crystal	method	remark	work of separation (WoS) [J m-2]
monoclinic CoGe(100) grown on Co$_2$HgSiS$_4$(110) [Pmn2$_1$], fit 2	ML-r²SCAN+rVV10	this method failed a lab check	1.3
hexagonal Tm(0001) grown on cubic LaPd$_3$(100), fit 2	ML-r²SCAN+rVV10	this method failed a lab check	4.3